P4/nmm CaHBr(001) on top of I4/mcm Hf2Ge(211) was studied in ML-r2SCAN+rVV10 (remark: this method failed a lab check), where its ideal work of separation equals 0.45 J/m^2.